According to ML-r²SCAN, SrPd2Pt2 (space group I4/mmm) has a constant-volume specific heat (Cv, 298 K) of 0.175 J/g·K.